# Approximate values from a learned model for known or invented materials

Compound, Symmetry, Theory, Abbe value
C7H14As4OSe, "P-1, #2", ML-r2SCAN+rVV10 shifted to the HSE06 gap, 13.6
magnesium hexafluoroarsenate, "P-1, #2", ML-r2SCAN+U+rVV10 shifted to the HSE06 gap, 95
C10H8Cl2N2S2Se, "P-1, #2", ML-r2SCAN+rVV10 shifted to the HSE06 gap, 11.6
Mg4TaGaAs2O13, P1, ML-r2SCAN shifted to the HSE06 gap, 43.2
SrAlGaO4, Imma, ML-r2SCAN+U shifted to the HSE06 gap, 48.7
AgLi2MnO4, "Pmn21, #31", ML-r2SCAN+U shifted to the HSE06 gap, 8.6
Sr2YGaS5, "Cmc21, #36", ML-r2SCAN shifted to the HSE06 gap, 15.2
C8H22N2O7, "P21, #4", ML-r2SCAN+rVV10 shifted to the HSE06 gap, 69
AcInTeSe6, "P-31c, #163", ML-r2SCAN shifted to the HSE06 gap, 5.75
InMnSbF6, "P3, #143", ML-r2SCAN+U+rVV10 shifted to the HSE06 gap, 19.1
CH8N3O4PS, "C2/c, #15", ML-r2SCAN+rVV10 shifted to the HSE06 gap, 36.3
Cd6MnS8, "Fm-3m, #225", ML-r2SCAN+U shifted to the HSE06 gap, 8.6
Cd4SbPI2, P-1, ML-r2SCAN+rVV10 shifted to the HSE06 gap, 7.1
Mn12H12At3N2Hf, "P-1, #2", ML-r2SCAN+rVV10 shifted to the HSE06 gap, 8.2
K3LuZr3O9, Pmn21, ML-r2SCAN shifted to the HSE06 gap, 38.5
samarium borate, "P-1, #2", ML-r2SCAN shifted to the HSE06 gap, 59.4